the TiTaS4 bilayer was studied in ML-r2SCAN+rVV10 (remark: this method failed a lab check), where its work of separation equals 0.339 J/m². Within ML-r2SCAN+rVV10, a Nb3S4(10-10) [P63/m]/RbLuO2(0001) [R-3m] stack (remark: this method failed a lab check) is found to have a work of separation of 0.47 J/m². Within ML-r2SCAN+rVV10, SrSe2F10(100) surface (C2/c) (from the bulk band edges) is found to have an ionization potential of 8.32 eV. Within ML-r²SCAN, KBe2P3O10 (C2/c) is found to have a static permittivity of 5.25. In3AuZr4 (P4/mmm) was studied in ML-r²SCAN, where its shear modulus equals 52 GPa. Rh6AgLi2Cs3Se12 (Pc) was studied in ML-r2SCAN+rVV10, where its predicted band gap equals 0.68 eV. Gd5As2O10I (P4mm) was studied in ML-r²SCAN, where its electronic permittivity by r2SCAN equals 4.57. Within ML-r²SCAN, La5NSe4(-121) surface (P-1) is found to have a surface energy of 0.57 J/m².